Predictions of a model fitted to DFT for possibly hypothetical materials:

At the ML-hybrid DFT (HSE06) level, a native chromium interstitial (Crᵢ) in CaPrCrO₄ [Cmc2₁] (remark: further charges may be stable; 4f levels left out) shows a transition level above valence band (+1/0) of 3.07 eV. At the ML-hybrid DFT (HSE06) level, fluorine at the oxygen position (F_O) in Cs₃IO₅ [Cmcm] (remark: further charges may be stable) shows a transition level above valence band (+1/0) of 1.77 eV. At the ML-DFT (r2SCAN) level, BiPtTeO₆ [Pmc2₁] shows a formation energy of -0.96 eV/atom. According to ML-DFT (r2SCAN), Co2Ag15Cl3F27 [C2/m] has a shear modulus of 12.3 GPa. At the ML-DFT (r2SCAN) level, Y₂Ir₅Zn₅ [Pmmm] shows a bulk modulus of 167 GPa. According to ML-r²SCAN+rVV10 with HSE06 band edges, Co₂MnSi(110) (Fm3̄m) on a Zr₂N₂S(0001) (P6₃/mmc) substrate (remark: this method failed a lab check) has an electron barrier of -0.05 eV. At the ML-HSE06+SOC level, the interface of HgₓMg₁₋ₓS (x = 0.125) with In₀.₀₆₂₅Al₀.₆₂₅Ga₀.₃₁₂₅As, pseudomorphic on In₀.₇₅Ga₀.₂₅P(001) (remark: this method failed a lab check) shows a hole barrier from the first layer into the second of -1.77 eV. According to ML-DFT (r2SCAN), MgV₄S₈ [C2/c] has a bulk modulus of 59 GPa.